## C₁₀H₁₂AgF₃O₆ (P1̄)
ML-r2SCAN+rVV10 results
hole effective mass: 13.2 mₑ

## Si₀.₆₈₇₅Ge₀.₃₁₂₅/Si₀.₇₈₁₂₅Ge₀.₂₁₈₇₅ heterojunction, coherently strained to (001)-oriented Si₀.₇₅Ge₀.₂₅
ML-HSE06+SOC results
remark: this method failed a lab check
conduction band step from Si₀.₆₈₇₅Ge₀.₃₁₂₅ to Si₀.₇₈₁₂₅Ge₀.₂₁₈₇₅: -0.06 eV

## Zr₂GeO₆ (C2/m)
ML-r²SCAN results
predicted energy gap: 3.97 eV

## (100) GeAs surface (Cmc2₁)
ML-r²SCAN results
VBM depth below vacuum: 5.36 eV

## KLiTiSe3 (P-62c)
ML-r2SCAN+rVV10 results
hole effective mass: 0.65 mₑ

## C5H3Ag2N3O5 (P21/c)
ML-r2SCAN+rVV10 results
bulk modulus B: 34.9 GPa

## MnZn₂Se₂S (P3m1)
ML-r2SCAN+rVV10 results
rigidity modulus: 24.9 GPa

## Al3TaCo8 (R3m), (10-17) surface
ML-r²SCAN results
γ_surf: 2.43 J/m2

## HfAl glass (atomic ratio Hf:Al = 85:15)
ML-r2SCAN+rVV10 results
remark: a learned potential made the glass
Young's modulus: 100 GPa

## TiIr/Si (111), with Cl segregated at the interface
ML-r²SCAN results
specific interface energy γ_i: 0.03 J/m2

## N10H17 (P-1), (111) surface
ML-r2SCAN+rVV10 results
VBM depth below vacuum: 4.34 eV

## Cs3LiLu3BiS8 (P1), temperature: 300
ML-r2SCAN+rVV10 results
isotopically pure average lattice thermal conductivity at 300 K (r2SCAN, BTE): 1.23 W/m·K

## Nb₄WS₄ (I4/m)
ML-r²SCAN results
predicted energy gap: 0.00 eV

## orthorhombic ThS₂ (001) on top of cubic Si (110), coincidence cell 2
ML-r2SCAN+rVV10 results
remark: this method failed a lab check
work of separation: 1.34 J/m2

## Tl₂BiInTe₄ (Ibca)
ML-r2SCAN+rVV10 results
predicted energy gap: 0.41 eV

## VSe₂ contact to single-layer WSe₂
ML-r2SCAN+rVV10 with HSE06 band edges results
remark: this method failed a lab check
n-type Schottky barrier height: 1.56 eV

## BiBr₃ (2L)
ML-r2SCAN+rVV10 results
remark: this method failed a lab check
work of separation: 0.179 J/m2

## orthorhombic NiSi (001) on top of trigonal SrZn₂P₂ (101̄1)
ML-r2SCAN+rVV10 results
remark: this method failed a lab check
work of separation: 1.21 J/m2

## (001) BaSi₂ surface (C2/c), from the bulk band edges
ML-r²SCAN results
VBM depth below vacuum: 3.30 eV

## (010) Ge₅Se₄S surface (Imm2)
ML-r²SCAN results
r2SCAN-calculated sulfur adsorption energy ΔE_S: 0.54 eV

## BiCrO₄ (I4₁22)
ML-r2SCAN+U and HSE06 results
ε_s: 35.8

## cubic V₃Sb (100) on top of tetragonal Ta₂B (001)
ML-r2SCAN+rVV10 results
remark: this method failed a lab check
work of separation: 4.77 J/m2

## ScCuSi (P6₃/mmc)
ML-r²SCAN results
rigidity modulus: 72 GPa

## CaScSe2 (R-3m)
ML-HSE06 results
predicted energy gap: 0.00 eV

## OsAlSb (Cmce)
ML-r2SCAN+rVV10 results
bulk modulus B: 130 GPa

## Pb2CdUS6 (P4/mmm)
ML-r2SCAN+rVV10 results
isotopically pure average lattice thermal conductivity at 300 K (r2SCAN, BTE): 1.35 W/m·K

## Ca3Ir2O7 (I4/mmm), (001) surface
an ML model of the study of adsorption in HSE06+D4 (starting from r2SCAN's structures) results
E_ads(O) from HSE06+D4: 2.69 eV

## CaZrO₃/BaTiO₃ heterojunction, coherently strained to (001)-oriented Ba₀.₅Sr₀.₅Sn₀.₂₅Ti₀.₇₅O₃
an ML model of a dielectric-dependent hybrid+SOC results
remark: this method failed a lab check
conduction band step from CaZrO₃ to BaTiO₃: -2.22 eV

## (112̄2) YRu₃B₂ surface (P6/mmm)
an ML model of the study of adsorption in HSE06 (starting from r2SCAN's structures) results
adsorption energy E_ads of CO calculated with the HSE06 hybrid functional: -2.68 eV

## InP₀.₆₈₇₅Sb₀.₃₁₂₅/InAs₀.₁₈₇₅P₀.₅Sb₀.₃₁₂₅ heterojunction, coherently strained to (001)-oriented GaSb
ML-HSE06+SOC results
remark: this method failed a lab check
conduction band step from InP₀.₆₈₇₅Sb₀.₃₁₂₅ to InAs₀.₁₈₇₅P₀.₅Sb₀.₃₁₂₅: -0.06 eV

## crystalline Lu on amorphous Al2O3
ML-r²SCAN results
remark: a learned potential made the glass; this method failed a lab check
Φ_m,eff: 3.32 eV

## Sc6AgZn3 (P21/m)
ML-r²SCAN results
predicted energy gap: 0.00 eV